Predictions of a model fitted to DFT.

V$_{5}$P$_{6}$O$_{24}$Te [#1]; ML-r2SCAN+U; reflectance (550 nm) 10.9 %
VBe$_{2}$I$_{2}$ [#2]; ML-r2SCAN+rVV10; lead of parallel spins over the best other order -87 meV per magnetic atom
CrMn$_{3}$Zn$_{12}$ [#123]; ML-r2SCAN meta-GGA; spin polarisation of current 29 %
Cu$_{2}$GaF$_{6}$ [#58]; ML-r2SCAN meta-GGA; Debye temperature 284 K
Fe$_{2}$Co$_{3}$Zn$_{2}$ [#12]; ML-r2SCAN meta-GGA; resistivity times mean free path 10.7 ×10⁻¹⁶ Ω m²
Sr$_{2}$BiBr [#166]; ML-r2SCAN+rVV10 shifted to the HSE06 gap; refractive index at 589 nm (across c) 3.09
Mg6AgPt [Pm-3]; ML-r2SCAN meta-GGA; magnetic moment 0.000 μB per atom
Hf$_{3}$ZrGa$_{2}$ [#42]; ML-r2SCAN meta-GGA; colour CIELAB (L*) 73.4
Tb$_{3}$Ti$_{6}$Zn$_{2}$ [#229]; ML-r2SCAN meta-GGA; resistivity times mean free path 33.0 ×10⁻¹⁶ Ω m²
La$_{2}$ZnSi$_{3}$Ni$_{2}$Pd$_{2}$ [#115]; ML-r2SCAN meta-GGA; longitudinal sound speed 5.11 km/s
TaAgFe$_{14}$ [#6]; ML-r2SCAN meta-GGA; density 8.92 g/cm³
AlV$_{3}$B$_{2}$(PO$_{4}$)$_{6}$ [#1]; ML-r2SCAN+U shifted to the HSE06 gap; refractive index at long wavelengths 1.67